Surrogate-model predictions

{"formula": "cubic ErMg (111)/monoclinic Nb₂Se (100) interface", "xc": "ML-r²SCAN+rVV10", "W_sep [J m⁻²]": 2.1}
{"formula": "rhombohedral MgB₉N (0001)/cubic beryllium carbide (111) interface", "xc": "ML-r²SCAN+rVV10", "W_sep [J m⁻²]": 0.8}